These calculated values have been blurred a little, so none is exact.

System: Ir with Sr in solid solution (750 K); functional: approximate r²SCAN; minimum segregation energy: about -3.33 eV.
For As on Ga's site next to O on As's site in zinc-blende GaAs (F-43m), the approximate HSE06 binding energy of the complex (> 0 is attractive) for neutral defects is 1.4 eV.
In the approximate HSE06+SOC description of a-Ni0.50(Si,Ge)0.50/Si0.5Ge0.5 interface model 3 with As_Ge in plane 3 (site 2, first shell of 3 Ge and 1 Si), the change in n-type Schottky barrier height is about -0.44 eV.
The E_seg (bulk → site) for the S impurity occupying Si site 1 in atomic plane 1 of an amorphous Ti0.50(Si,Ge)0.50 contact to Si0.5Ge0.5 (sample 10, neighbouring atoms: 2 Ti, 2 Ge and 1 Si), according to approximate r2SCAN (VASP, relaxed), is about -2.8 eV.
The approximate HSE06 functional places the 3D migration energy barrier Em for Bi migration by the vacancy mechanism in Si (Fd-3m, diamond-cubic, on Si's site, paired with a vacancy of Si, charge +1) (remark: r2SCAN's barrier changed by -0.30 eV from the smaller supercell to the larger, so it may not be converged in the cell's size; In r2SCAN, at the lowest form, the triplet lies only +0.11 eV from the closed shell before it relaxes, and it has a path only in the smaller cell) at 1.32 eV.
If you need the upper limit of the migration energy for three-dimensional diffusion for Ar migration by the interstitial mechanism in YOF (R-3m, rhombohedral, charge 0), approximate r²SCAN gives 2.7 eV.
The ideal work of separation that approximate r2SCAN+rVV10 assigns to a cubic TiN(100)/CuAu-type NbIr(101) junction is 2.75 J/m².
The approximate PBE0 prediction for the (+/0) level relative to the valence band maximum of the complex formed by chlorine on the oxygen site and calcium on the aluminum site in α-Al2O3 (R-3c) is about 1.5 eV.
The table lists the approximate HSE06 binding energy of the complex (> 0 is attractive) for neutral defects for the complex formed by a nitrogen vacancy defect and magnesium on the aluminum site in AlN as 5.2 eV.
Approximate HSE06 predicts the 3D migration energy barrier Em for diffusion of the Fe_Al-Vac_Al complex in corundum Al2O3 (q=-3, unpaired electrons: 5) (remark: 1 of the search's elastic bands or relaxations gave no result, which could hide a lower path) to be 2.3 eV.
Density functional theory with approximate HSE06 puts the binding energy of the complex (> 0 is attractive) for neutral defects for the complex formed by tellurium on the arsenic site and tin on the indium site in CuAu-I ordered InGaAs2 (P-4m2, chemically ordered alloy) at about -0.52 eV.
If approximate r2SCAN (VASP, relaxed, spin orbit: False) is used for the In-for-Si substitution at plane 3, site 2 (4-fold coordinated by Si) in a-Ti0.50Si0.50-on-Si contact sample 10, the resulting E_seg (bulk → site) is -1.0 eV.
In this work, the binding energy of the complex (> 0 is attractive) for neutral defects for the complex formed by tantalum on the hafnium site and barium on the hafnium site in monoclinic HfO2 (remark: the host may rearrange around Ba_Hf(0)) at the approximate HSE06 level is 3.54 eV.
If approximate r²SCAN is used for migration of the hydrogen interstitial in θ-Al2O3 (q=+1), the resulting two-dimensional migration barrier ΔEm in the (2 0 -1) plane (upper limit) is about 1.23 eV.
We report the approximate r2SCAN+rVV10 with HSE06 band edges valence band discontinuity ΔEv (positive if higher in HfSe2) for monolayer WSTe stacked on monolayer HfSe2 (remark: unreliable, as it has next to no gap; this method failed a lab check: barrier for holes) as -0.88 eV.
Evaluating the interfacial segregation energy (Si bulk reference) for GaP on Si(001) with C incorporated on Si sites at the interface (1.69×10¹⁴ cm⁻²) with approximate HSE06 gives -0.41 eV.
Within the approximate HSE06 approximation, the 3D migration energy barrier Em for migration of the phosphorus interstitial in corundum Al2O3 (q=-1) takes the value about 0.89 eV.
